- tetragonal GaPd5 (P4/mmm): ML-r2SCAN meta-GGA volume-normalized absorption cross section of a small nanosphere in water (400–700 nm) 18.3 μm²/μm³
- rhombohedral Mn6HfO12 (R-3): ML-r²SCAN+U fractional change in magnetic moment per fractional change in volume 0.35
- rhombohedral LaGe2 (R-3m): ML-r2SCAN meta-GGA DOS at E_F 0.370 per eV per atom
- Y10MgScPo5Se5 (P6/mmm): ML-r²SCAN+rVV10 volume-normalized absorption cross section of a small nanosphere in water (400–700 nm) 22.5 μm²/μm³